Values estimated by a neural network for real and hypothetical materials:

* Tl3InB4Cl16 (P-3, No. 147): ML-r²SCAN refractive index 1.8
* Cu2HgGeS4 (Pmn21, No. 31): ML-r²SCAN, of the electrons alone, at long wavelengths refractive index 3.1
* Sr5OS4 (I4, No. 79): ML-r²SCAN and r²SCAN+rVV10 refractive index 2.0
* silver antimony sulfide (Pnma, No. 62): ML-r²SCAN, of the electrons alone, at long wavelengths refractive index 3.1